* bilayer TlS: ML-r2SCAN+rVV10 (remark: this method failed a lab check) energy per unit area required to separate the layers 0.359 J/m2
* Ba20H24BrAsO3 [No. 1]: ML-r2SCAN+rVV10 average electron effective mass 1.60 m_e
* ZrHf2O6(10-11) surface [No. 162]: ML-r2SCAN E_vac − E_VBM 7.27 eV
* HfTe3O8 [Ia-3]: ML-HSE06 estimated E_gap 4.95 eV
* Y10Ti2Fe9Sn15Pt18 [No. 71]: ML-r2SCAN plasma energy ħω_p (r2SCAN) 1.88 eV
* amorphous Sb89Ti11 oxynitride with 28% N: ML-r2SCAN (remark: a learned potential made the glass) ΔEf -1.37 eV per atom
* Ca2EuInSb [No. 12]: ML-HSE06 estimated E_gap 0.00 eV
* crystalline Hf3NbC4 deposited on Al2O3: ML-r2SCAN (remark: a learned potential made the glass) work of adhesion Wad for rigid separation 1.36 J/m2
* Y4Bi2S9 [No. 165], at a temperature of 300 K: ML-r2SCAN+rVV10 lattice thermal conductivity without isotope scattering 1.93 W/m·K
* AgGaSiTe4 [No. 82]: ML-r2SCAN and r2SCAN+rVV10 static dielectric constant κ 11.6
* amorphous Sb67P24Al9 oxide: ML-r2SCAN with HSE06's shift (remark: a learned potential made the glass; this method failed a lab check) estimated optical band gap (Tauc) 3.52 eV
* Ho2Hf4Ag6B6Os [No. 55]: ML-r2SCAN bulk resistivity at room temperature 42.5 uOhm cm